Surrogate-model predictions

## orthorhombic Ag2BaSnS4(001) deposited on cubic ScN(100)
estimated r²SCAN+rVV10 results
interfacial work of separation: 0.67 J/m^2

## rock-salt KH(100) deposited on cubic FeS2(100)
estimated r²SCAN+rVV10 results
interfacial work of separation: 0.44 J/m^2

## C49 ZrSi2(010) deposited on cubic LaNi2(100)
estimated r²SCAN+rVV10 results
interfacial work of separation: 4.01 J/m^2

## orthorhombic KCuO2(110) deposited on cubic PbTiO3(110)
estimated r²SCAN+rVV10 results
interfacial work of separation: 0.68 J/m^2

## anti-rutile-type Ti2N(101) covered by Sb(0001)
estimated r²SCAN+rVV10 results
remark: this method has passed no lab check, and failed one on pairs that react
interfacial work of separation: 1.97 J/m^2

## P63/mmc WB2(0001) on P63/mmc MoTe2(0001)
estimated r²SCAN+rVV10 results
remark: this method failed a lab check: work of separation
interfacial work of separation: 1.8 J/m^2

## Pnma Pd3B(001) on Pnma Ir2Si(001)
estimated r²SCAN+rVV10 results
interfacial work of separation: 3.8 J/m^2

## R-3m MoB2(10-14) on Imma BaAg2(011)
estimated r²SCAN+rVV10 results
interfacial work of separation: 1.78 J/m^2

## P6/mmm YbSi2(10-11) on Cmcm ZrTe5(021)
estimated r²SCAN+rVV10 results
interfacial work of separation: 1.02 J/m^2

## paraelectric BaAl2O4(0001) deposited on hexagonal BeO(0001)A
estimated r²SCAN+rVV10 results
interfacial work of separation: 2.68 J/m^2

## Fm-3m Co2FeAl(111) on Pm-3m Ti3AlC(100)
estimated r²SCAN+rVV10 results
interfacial work of separation: 4.04 J/m^2

## cubic VH2(111) deposited on cubic Rb2O(111)
estimated r²SCAN+rVV10 results
remark: this method failed a lab check: work of separation
interfacial work of separation: 0.36 J/m^2

## Fm-3m Rb2PtCl6(100) on I4/mmm Sr4As2O(001)
estimated r²SCAN+rVV10 results
interfacial work of separation: 0.32 J/m^2

## rhombohedral LiPb(01-12) deposited on hexagonal WC(10-10)
estimated r²SCAN+rVV10 results
interfacial work of separation: 1.76 J/m^2

## cubic MgPd(100) deposited on cubic YH2(111)
estimated r²SCAN+rVV10 results
interfacial work of separation: 2.48 J/m^2

## Pnma SrNbO3(010) on Fm-3m NiO(100)
estimated r²SCAN+rVV10 results
remark: this method failed a lab check: work of separation
interfacial work of separation: 2.42 J/m^2

## rock salt-type TaC(110) covered by Ni(111)
estimated r²SCAN+rVV10 results
remark: this method has passed no lab check, and failed one on pairs that react
interfacial work of separation: 4.65 J/m^2

## C15 ScNi2(111) deposited on orthorhombic BaPd(010)
estimated r²SCAN+rVV10 results
interfacial work of separation: 1.77 J/m^2

## spinel-type ZnAl2O4(001) covered by Pt(111)
estimated r²SCAN+rVV10 results
remark: this method failed a lab check: a work of adhesion's change between two substrates
interfacial work of separation: 0.98 J/m^2

## Ga(010) on Cu2O(111) (cuprite structure)
estimated r²SCAN+rVV10 results
remark: this method failed a lab check: a work of adhesion's change between two substrates
interfacial work of separation: 1.76 J/m^2

## hexagonal VB2(10-11) deposited on AlB2-type ThNi2(10-11)
estimated r²SCAN+rVV10 results
interfacial work of separation: 3.32 J/m^2

## tetragonal SrHCl(001) deposited on orthorhombic Ba5Sb4(100)
estimated r²SCAN+rVV10 results
interfacial work of separation: 0.31 J/m^2

## orthorhombic AuSn4(010) deposited on tetragonal Ti5Si4(001)
estimated r²SCAN+rVV10 results
interfacial work of separation: 2.36 J/m^2

## bcc Nb(100) deposited on anti-ThCr2Si2-type Gd2BiO2(001)
estimated r²SCAN+rVV10 results
interfacial work of separation: 3.2 J/m^2